| Compound | Space group | Method | ε″(633 nm) |
|---|---|---|---|
| UW<sub>5</sub> | P6/mmm | ML-DFT (r2SCAN) | 29.9 |
| Sc2In2SbAu3 | Fm-3m | ML-DFT (r2SCAN) | 20.9 |
| Cu<sub>2</sub>SnSe<sub>2</sub>S | Cc | ML-DFT (r2SCAN) | 6.2 |
| Ba3Li4Bi2 | C2/m | ML-r2SCAN+rVV10 | 8.7 |
| La<sub>7</sub>YCoCu<sub>16</sub>Rh<sub>7</sub>Au<sub>8</sub> | P4/nmm | ML-DFT (r2SCAN) | 20.8 |
| Y<sub>2</sub>Zn<sub>2</sub>Ga | C2/c | ML-DFT (r2SCAN) | 13.7 |
| Ca9Cd2SiPtSe2 | Imm2 | ML-DFT (r2SCAN) | 9.5 |
| Ba<sub>2</sub>In | P4/mmm | ML-DFT (r2SCAN) | 9.7 |
| Ca<sub>2</sub>CrPd<sub>7</sub>P<sub>3</sub> | I-4m2 | ML-DFT (r2SCAN) | 17.4 |
| WRh4 | C2/m | ML-DFT (r2SCAN) | 43.7 |
| Sr<sub>2</sub>Pt<sub>8</sub>P | Amm2 | ML-DFT (r2SCAN) | 23.3 |
| Hf<sub>2</sub>S | P-3m1 | ML-DFT (r2SCAN) | 18.7 |
| Ni<sub>5</sub>PdP<sub>2</sub> | Immm | ML-DFT (r2SCAN) | 17.7 |
| MgRuRhSn | F-43m | ML-DFT (r2SCAN) | 16.9 |
| MgAu<sub>3</sub> | I4/mmm | ML-DFT (r2SCAN) | 8.9 |
| Dy<sub>2</sub>Ir<sub>2</sub>In | P4/mbm | ML-DFT (r2SCAN) | 21.0 |